Estimates, from a fitted model

ML-estimated dielectric constant:
Mn1.1Bi0.7Se: 22.0
H7 K1 Na2 O7 Zn2: 6.6
Hf0.48Ti0.52PbO3 (P4mm, tetragonal): 366
Ca1 Dy2 O4: 20.7
Cl12 Fe1 Ta2: 5.7
C2 O7 Sb2 (C2/m, monoclinic): 14.8
Ca4 O15 Sr1 Ta4: 36.8
B1 Ge1 Na1 O4: 6.3
Bi7 H3 O18 Te2: 35.0
LaBi0.9Fe0.1O3: 32.8
Ca1 Cd2 Cl6 H16 O8 (P2_12_12, orthorhombic): 6.9
Ni1 O7 Si2 Sr2: 8.4
C1 F6 Mg1: 3.81
Ti0.84Fe2.16O4: 18.9
Be0.43Mg0.57O: 9.0
Ba2HoNbCe0.0054Pr0.0126O6.04: 39.8
Ba0.329Sr0.058Eu0.604TiO2.95: 166
Ag1 Mo1 O8 W1 Y1: 13.5
Pnma CeErSe3: 19.7
Li6 O6 Rb3 Sc1: 11.1
Ba1 O9 Ti3 Zr1: 40.9
Bi1 Ca4 La3 O10: 27.7
Ba1 Sc2 Se4: 16.8
Rb2W2O7: 22.0